Read every value below as a machine-learned estimate of what the stated method would give, not as a calculation or measurement. Some random noise has been added.

Using ML-r2SCAN meta-GGA, we find that the segregation energy (dopant energy at the best interface site minus that inside the semiconductor) for substitutional Bi placed at the GdSi-on-SiGe(001) interface (remark: an idealized interface) is -2.6 eV.
Note on a single Ni interstitial where Ru2Si meets SiGe(001) (remark: an idealized interface): interfacial segregation energy with ML-r2SCAN meta-GGA is -1.1 eV.
In ML-r2SCAN meta-GGA, the interface segregation energy (lowest-energy interface site minus semiconductor bulk site) associated with Sn at a site normally held by Si at the buried interface of Mn5Ge3-covered SiGe(110) (remark: an idealized interface) is about -0.2 eV.
Question: For Se occupying one Si site at the boundary between Si(110) and a film of Cr3Si (remark: an idealized interface), what is the segregation energy (minimum dopant energy over interface sites minus its energy within the semiconductor) in ML-r2SCAN meta-GGA? Answer: -1.8 eV.
We report the ML-r2SCAN meta-GGA interface segregation energy (lowest-energy interface site minus semiconductor bulk site) for Mo at an interstitial site sitting between the IrO2 (rutile type) film and the Si(110) surface (remark: an idealized interface) as about -1.31 eV.
The ML-r2SCAN meta-GGA prediction for the segregation energy (final minus initial energy as the dopant leaves the semiconductor interior for the best interface site) of Sn on a host lattice site in the interfacial region of Ni3Sn4/Si(111) (remark: an idealized interface) is 0.0 eV.
Question: For the Fe interstitial placed at the a-Zr0.9Y0.1O1.95-on-Si(001) interface (remark: an idealized interface; a learned potential made the glass), what is the solute segregation energy (energy with the dopant at its preferred interface site less that with it in the semiconductor) in ML-r2SCAN meta-GGA? Answer: -0.2 eV.
We report the ML-r2SCAN meta-GGA bulk-to-interface transfer energy (dopant energy at the best interface site minus that in the semiconductor) for Mg on a host lattice site placed at the Hf (hcp)-on-SiGe(001) interface (remark: an idealized interface) as -2.5 eV.
Note that the ML-r2SCAN meta-GGA bulk-to-interface segregation energy for one S atom in place of a host Si atom sitting between the K film and the SiGe(110) surface (remark: an idealized interface) is -2.94 eV.
Method: ML-r2SCAN meta-GGA; property: best-site segregation energy (interface minus semiconductor interior); structure: the Ti/Si(001) heterointerface hosting the Hf interstitial (remark: an idealized interface); value: about -3.9 eV.
For a system consisting of the Ru2Si/SiGe(110) heterointerface hosting In on a host lattice site (remark: an idealized interface), the ML-r2SCAN meta-GGA segregation energy (energy change on moving the dopant from inside the semiconductor to its most stable interface site) is -1.1 eV.
Evaluating the bulk-to-interface segregation energy for the Cu_i defect at the interface that Si(001) forms with Rh (remark: an idealized interface) with ML-r2SCAN meta-GGA gives about -1.0 eV.
Here the bulk-to-interface segregation energy for an interface between PtIn2 (relaxed from COD 9009697) and Si(001) containing the Nb_i defect (remark: an idealized interface) is given by ML-r2SCAN meta-GGA as -2.1 eV.
The short answer is that the ML-r2SCAN meta-GGA interface segregation energy (lowest-energy interface site minus semiconductor bulk site) for an interstitial Zn atom at the boundary between Si(111) and a film of LaNi3 (remark: an idealized interface) is -2.3 eV.
The ML-r2SCAN meta-GGA prediction for the minimum segregation energy (interface minus semiconductor interior, at the most favourable site) of the a-Si0.9Ge0.1O2/Si(001) heterointerface hosting an interstitial Co atom (remark: an idealized interface; a learned potential made the glass) is -0.79 eV.
Based on ML-r2SCAN meta-GGA, the best-site segregation energy for a single B atom replacing Si at the interface of Ca (fcc) on Si(110) (remark: an idealized interface) is estimated at -0.21 eV.
Property: energy of segregation (dopant at the optimal interface site minus dopant in the semiconductor); system: Ti at an interstitial site sitting between the MoSi2 film and the Ge(001) surface (remark: an idealized interface); ML-r2SCAN meta-GGA value: -2.97 eV.
For the Ni5Ga3 (relaxed from COD 1523251)/Si(001) interface with an interstitial Zn atom (remark: an idealized interface), the segregation energy (final minus initial energy as the dopant leaves the semiconductor interior for the best interface site) expected from ML-r2SCAN meta-GGA is -1.53 eV.
